CoZr3S6 (cobalt zirconium sulfide) in R-3; ML-DFT-r2SCAN; plasma frequency: 2.10 eV
intermetallic Sr12Zn3Ag9Au8 in P-62m; ML-DFT-r2SCAN; plasma frequency: 3.24 eV
Ni2PdSb (nickel palladium antimonide) in Fm-3m; ML-DFT-r2SCAN; plasma frequency: 6.45 eV
TaNbCSe2 in P3m1; ML-DFT-r2SCAN; plasma frequency: 3.15 eV
LaB12 in Fm-3m; ML-DFT-r2SCAN; plasma frequency: 4.93 eV
Mg4GeBi2 in P1; ML-DFT-r2SCAN; plasma frequency: 1.48 eV
intermetallic Ba2ZnNi3Ga4 in P-4m2; ML-DFT-r2SCAN; plasma frequency: 3.96 eV
YLaPt2Ge4 (yttrium lanthanum platinum germanide) in Amm2; ML-DFT-r2SCAN; plasma frequency: 4.42 eV
intermetallic Ti7Zn3 in C2/m; ML-DFT-r2SCAN; plasma frequency: 1.84 eV
Ta3V3Ir2Ru2W2 in C2; ML-DFT-r2SCAN; plasma frequency: 3.39 eV
intermetallic MgRhZn4 in F-43m; ML-DFT-r2SCAN; plasma frequency: 4.00 eV
intermetallic CaZn5Al7 in Amm2; ML-DFT-r2SCAN; plasma frequency: 5.96 eV
Fe3Ga2Si4 (iron gallium silicide) in Cmcm; ML-DFT-r2SCAN; plasma frequency: 3.11 eV
intermetallic NiCu2Al4 in I4/mmm; ML-DFT-r2SCAN; plasma frequency: 6.41 eV
MnCu4Ge6 in I4/mmm; ML-DFT-r2SCAN; plasma frequency: 4.96 eV
Cu2Mn5SB2 in P4/mbm; ML-DFT-r2SCAN; plasma frequency: 2.54 eV
Y2NiP (yttrium nickel phosphide) in P21/m; ML-DFT-r2SCAN; plasma frequency: 2.70 eV
intermetallic Cr2Ni4Mg3 in P-3m1; ML-DFT-r2SCAN; plasma frequency: 2.72 eV
Ti4MnPt5 in Pmmm; ML-DFT-r2SCAN; plasma frequency: 3.98 eV
Sr2Ir4Si3As in P-4m2; ML-DFT-r2SCAN; plasma frequency: 3.71 eV
intermetallic TiNiZn3 in P4/nmm; ML-DFT-r2SCAN; plasma frequency: 4.21 eV
intermetallic Lu2Zn3Al5 in Ibam; ML-DFT-r2SCAN; plasma frequency: 4.16 eV
CsV3Se2S in P21/m; ML-r2SCAN+rVV10; plasma frequency: 1.00 eV
Y12ZrMnAl2Si2 in R-3m; ML-DFT-r2SCAN; plasma frequency: 1.60 eV
intermetallic Na3Pr15Al2Cd4 in I4/mcm; ML-r2SCAN, from the Fermi surface; mean plasma frequency: 1.44 eV
Ba4Sc3NbO12 in R-3m; ML-DFT-r2SCAN; plasma frequency: 1.31 eV
intermetallic LaRu4CdGa2 in P4/mmm; ML-DFT-r2SCAN; plasma frequency: 3.66 eV
Hf3Co2Cu in P4/mmm; ML-DFT-r2SCAN; plasma frequency: 3.71 eV
Hf3AlCN in P-3m1; ML-DFT-r2SCAN; plasma frequency: 3.09 eV
La5ZrNb22Ru2Rh4 in R3m; ML-DFT-r2SCAN; plasma frequency: 2.76 eV
Pd2SnSb in P-6m2; ML-DFT-r2SCAN; plasma frequency: 6.50 eV
LaRuRh2B (lanthanum ruthenium rhodium boride) in P4/mmm; ML-DFT-r2SCAN; plasma frequency: 4.31 eV